Surrogate-model predictions

Task: estimate the ML-estimated r²SCAN+rVV10 result for cubic Mo₃Si (111) on a hexagonal Re (0001) substrate.
Answer: work of separation 4.74 J/m²

Q: What does ML-estimated r²SCAN+rVV10 give for cubic Mo₃Ge (110) on a L10 NbIr (101) substrate?
A: The work of separation is 4.54 J/m².